Estimated by a model fitted to DFT

Crystal & Symmetry & Case & Method & Remark & Result \\
\hline
monoclinic HfO$_{2}$ & - & Cu-Sr pair (CuHf–SrHf) & ML-predicted hybrid DFT (HSE06) & - & E$_{b}$ (energy cost of separating the pair) for Cu$_\text{Hf}^{×}$ + Sr$_\text{Hf}^{×}$ ⇌ (Cu$_\text{Hf}$–Sr$_\text{Hf}$)$^{×}$ 1.51 eV \\
α-quartz SiO$_{2}$ & - & B-Re pair (BSi–ReSi) & ML-predicted hybrid DFT (HSE06) & - & E$_{b}$ (energy cost of separating the pair) for Fermi level in the middle of the gap 1.44 eV \\
4H-SiC & P63mc & Si on C's site next to a vacancy of C & ML-predicted hybrid DFT (HSE06) & shallow levels aren't counted & (0/-) charge transition level above the VBM 2.55 eV \\
HfSiO$_{4}$ & I4$_{1}$/amd, No. 141 & Sb-Ta pair (SbSi–TaHf) & estimated hybrid DFT (HSE06) & shallow levels aren't counted & (3-/4-) charge transition level above the VBM 6.88 eV \\
wurtzite BeO & P6$_{3}$mc, No. 186 & B-Ga pair (BBe–GaBe) & ML-hybrid DFT (HSE06) & shallow levels aren't counted & (2+/0) charge transition level above the VBM 6.2 eV \\
InP & - & Ti interstitial migration, net charge 0 & ML-estimated DFT (r2SCAN) & - & migration barrier 1.21 eV \\
β-Si$_{3}$N$_{4}$ & - & Sb-Si pair (SbSi–SiN) & ML-predicted hybrid DFT (HSE06) & shallow levels aren't counted & (4+/3+) charge transition level above the VBM 0.21 eV \\
monoclinic Ga$_{2}$O$_{3}$ & - & La-Mo pair (LaGa–MoGa) & ML-predicted hybrid DFT (HSE06) & - & E$_{b}$ (energy cost of separating the pair) for La$_\text{Ga}^{×}$ + Mo$_\text{Ga}^{•}$ ⇌ (La$_\text{Ga}$–Mo$_\text{Ga}$)$^{•}$ 0.11 eV \\
rutile TiO$_{2}$ & - & vacancy-assisted diffusion of substitutional Y on Ti sites, net charge -5 & surrogate hybrid DFT (HSE06) & - & migration barrier 1.96 eV \\
ceria (CeO$_{2}$) & Fm-3m, No. 225 & C-Nb pair (CCe–NbCe) & surrogate hybrid DFT (HSE06) & - & E$_{b}$ (energy cost of separating the pair) for C$_\text{Ce}^{•}$ + Nb$_\text{Ce}^{•}$ ⇌ (C$_\text{Ce}$–Nb$_\text{Ce}$)$^{••}$ 0.69 eV \\
α-Al$_{2}$O$_{3}$ & R-3c, No. 167 & Li-F pair (Li$_\text{Al}$–F$_\text{i}$) & surrogate hybrid DFT (HSE06) & - & E$_{b}$ (energy cost of separating the pair) for neutral defects 1.59 eV \\
wurtzite AlN & P63mc & Ag on Al's site next to Sb on Al's site & ML-hybrid DFT (HSE06) & shallow levels aren't counted & (2+/+) charge transition level above the VBM 0.28 eV \\
ordered Hf$_{0.5}$Zr$_{0.5}$O$_{2}$ & Pc, No. 7 & Ge-H pair (Ge$_\text{Hf}$–H$_\text{i}$), ordered alloy structure & surrogate hybrid DFT (HSE06) & - & E$_{b}$ (energy cost of separating the pair) for Fermi level at the conduction band minimum -1.69 eV \\
rhombohedral LaAlO3 & R-3c & P on O's site next to a vacancy of O & ML-hybrid DFT (HSE06) & shallow levels aren't counted & (0/-) charge transition level above the VBM 4.16 eV \\
cassiterite (SnO$_{2}$) & - & B-Nb pair (BSn–NbSn) & surrogate hybrid DFT (HSE06) & - & E$_{b}$ (energy cost of separating the pair) for neutral defects 2.67 eV \\
bixbyite Y$_{2}$O$_{3}$ & - & Hf interstitial migration, net charge +4 & ML-predicted DFT (r2SCAN) & - & migration barrier 2.07 eV \\
CdTe & - & Ti interstitial migration, net charge +4 & ML-hybrid DFT (HSE06) & - & migration barrier 1.35 eV \\
ZnTe & F-43m & La migration by the interstitial mechanism, zinc-blende, charge +1 & surrogate DFT (r2SCAN) & - & migration barrier 1.25 eV \\
rutile GeO2 & P42/mnm & Li on Ge's site next to interstitial Li & ML-hybrid DFT (HSE06) & - & E$_{b}$ (energy cost of separating the pair) for Fermi level at the valence band maximum 0.48 eV \\
Si & - & C-Li pair (CSi–LiSi) & ML-predicted hybrid DFT (HSE06) & - & E$_{b}$ (energy cost of separating the pair) for C$_\text{Si}^{×}$ + Li$_\text{Si}^{•}$ ⇌ (C$_\text{Si}$–Li$_\text{Si}$)$^{•}$ 0.86 eV \\
Si$_{2}$N$_{2}$O & Cmc2$_{1}$, No. 36 & As-Mn pair (AsO–MnSi) & ML-predicted hybrid DFT (HSE06) & - & E$_{b}$ (energy cost of separating the pair) for As$_\text{O}$′ + Mn$_\text{Si}$′ ⇌ (As$_\text{O}$–Mn$_\text{Si}$)′′ -0.28 eV \\
cubic boron arsenide & - & Nb substitutional on B adjacent to a Zn substitutional on B & ML-predicted hybrid DFT (HSE06) & shallow levels aren't counted & (+/0) charge transition level below the CBM 0.93 eV \\
monoclinic ZrO2 & P21/c & N on O's site next to Se on O's site & ML-predicted hybrid DFT (HSE06) & - & E$_{b}$ (energy cost of separating the pair) for N$_\text{O}^{••••}$ + Se$_\text{O}^{••}$ ⇌ (N$_\text{O}$–Se$_\text{O}$)$^{••••••}$ 0.06 eV \\
ZnSe & - & Ge-vacancy pair (GeZn–VSe) & ML-predicted hybrid DFT (HSE06) & - & E$_{b}$ (energy cost of separating the pair) for Ge$_\text{Zn}^{×}$ + Vac$_\text{Se}^{×}$ ⇌ (Ge$_\text{Zn}$–Vac$_\text{Se}$)$^{×}$ 1.24 eV \\